A fitted model's guesses for possibly hypothetical materials

When MnAl2Br2Cl6 [C2/m] is calculated with ML-r2SCAN+U+rVV10 and HSE06, the static relative permittivity is 4.5.